{"compound": "CH4O2N2", "space_group": "P212121", "method": "ML-hybrid DFT (HSE06)", "predicted bandgap [eV]": 6.93}
{"compound": "orthorhombic TlCuZrTe2Se", "space_group": "#63", "method": "ML-GW (G₀W₀@r2SCAN)", "predicted bandgap [eV]": 0.52}
{"compound": "SrPb7Cl2F14", "space_group": "I-43m", "method": "ML-hybrid DFT (HSE06)", "predicted bandgap [eV]": 5.40}
{"compound": "InGa2F9", "space_group": "P321", "method": "ML-hybrid DFT (HSE06)", "predicted bandgap [eV]": 6.96}
{"compound": "monoclinic C6H18N2O6P2", "space_group": "#14", "method": "ML-hybrid DFT (HSE06)", "predicted bandgap [eV]": 7.54}
{"compound": "cubic Na2Sr2(O2)3", "space_group": "#199", "method": "ML-hybrid DFT (HSE06)", "predicted bandgap [eV]": 4.77}
{"compound": "orthorhombic K2LiTaTe2S2", "space_group": "#59", "method": "ML-hybrid DFT (HSE06)", "predicted bandgap [eV]": 2.36}
{"compound": "triclinic Cr2FeSnB2O9", "space_group": "#2", "method": "ML-hybrid DFT (HSE06)", "predicted bandgap [eV]": 2.86}
{"compound": "monoclinic C2F5O2N", "space_group": "#4", "method": "ML-hybrid DFT (HSE06)", "predicted bandgap [eV]": 6.68}
{"compound": "hexagonal ReNi2C8N12O4", "space_group": "#180", "method": "ML-GW (G₀W₀@r2SCAN)", "predicted bandgap [eV]": 2.86}
{"compound": "monoclinic CsZr6Te2", "space_group": "#5", "method": "ML-hybrid DFT (HSE06)", "predicted bandgap [eV]": 0.00}
{"compound": "monoclinic K3Mg2PaS6", "space_group": "#12", "method": "ML-hybrid DFT (HSE06)", "predicted bandgap [eV]": 3.38}
{"compound": "monoclinic Na2Mn(SO4)2·2H2O", "space_group": "#14", "method": "ML-hybrid DFT (HSE06)", "predicted bandgap [eV]": 5.99}
{"compound": "MgAl2SiS6", "space_group": "Cccm", "method": "ML-hybrid DFT (HSE06)", "predicted bandgap [eV]": 3.81}
{"compound": "tetragonal LuO(NO3)", "space_group": "#87", "method": "ML-hybrid DFT (HSE06)", "predicted bandgap [eV]": 4.52}
{"compound": "monoclinic Tl6ICl5", "space_group": "#12", "method": "ML-hybrid DFT (HSE06)", "predicted bandgap [eV]": 2.88}
{"compound": "monoclinic FrSbS3", "space_group": "#12", "method": "ML-hybrid DFT (HSE06)", "predicted bandgap [eV]": 2.28}
{"compound": "cubic Gd3Sb5O12", "space_group": "#217", "method": "ML-hybrid DFT (HSE06)", "predicted bandgap [eV]": 4.21}
{"compound": "rhombohedral ThPF", "space_group": "#166", "method": "ML-DD-r2SCANH with spin-orbit coupling", "predicted bandgap [eV]": 1.38}
{"compound": "orthorhombic CuPSnN", "space_group": "#62", "method": "ML-hybrid DFT (HSE06)", "predicted bandgap [eV]": 0.00}
{"compound": "Sr3ZrHf2O9", "space_group": "P-3m1", "method": "ML-GW (G₀W₀@r2SCAN)", "predicted bandgap [eV]": 5.95}
{"compound": "monoclinic GaAl3N4", "space_group": "#8", "method": "ML-DD-RSH-CAM with spin-orbit coupling", "predicted bandgap [eV]": 5.74}
{"compound": "monoclinic SrYAlTiO6", "space_group": "#4", "method": "ML-hybrid DFT (HSE06)", "predicted bandgap [eV]": 4.72}
{"compound": "trigonal VRh4Zn", "space_group": "#164", "method": "ML-hybrid DFT (HSE06)", "predicted bandgap [eV]": 0.00}